Estimates for ideal, clean interfaces

- TaRuSb (110)/Sr$_2$SnS$_4$ (100): surrogate r2SCAN+rVV10 work of separation 1.53 J/m²
- Os(0001) on TiO2(110) (rutile structure): surrogate r2SCAN+rVV10 (remark: this method failed a lab check: a work of adhesion's change between two substrates) work of separation 1.37 J/m²
- film of TiAl (101) on TaN (10$\bar{1}$0) (tungsten carbide type): surrogate r2SCAN+rVV10 (remark: this method has passed no lab check, and failed one on pairs that react) work of separation 3.05 J/m²
- R-3m PtCoO2(0001) on Pm-3m TmIn3(111): surrogate r2SCAN+rVV10 work of separation 4.63 J/m²
- film of In (101) on TiSi$_2$ (111) (C49 type): surrogate r2SCAN+rVV10 (remark: this method has passed no lab check, and failed one on pairs that react) work of separation 1.35 J/m²
- TiAl$_3$ (001)/Gd$_3$BiO$_3$ (100): surrogate r2SCAN+rVV10 (remark: this method failed a lab check: work of separation) work of separation 2.08 J/m²
- NdZn (100)/ZnGa$_2$S$_4$ (100): surrogate r2SCAN+rVV10 (remark: this method failed a lab check: work of separation) work of separation 2.1 J/m²
- NdTe (100)/Cu$_3$Au (111): surrogate r2SCAN+rVV10 work of separation 1.52 J/m²
- film of Ca (001) on Si-terminated A15-type Mo$_3$Si (110): surrogate r2SCAN+rVV10 (remark: this method has passed no lab check, and failed one on pairs that react) work of separation 2.18 J/m²
- BaTe$_3$ (001)/CaGeN$_2$ (001): surrogate r2SCAN+rVV10 work of separation 1.1 J/m²
- I4/mmm ZrAl3(101) on Fm-3m Rb2Se(110): surrogate r2SCAN+rVV10 (remark: this method failed a lab check: work of separation) work of separation 0.65 J/m²
- PtSn (10$\bar{1}$0)/TlBr (110): surrogate r2SCAN+rVV10 (remark: this method failed a lab check: work of separation) work of separation 0.79 J/m²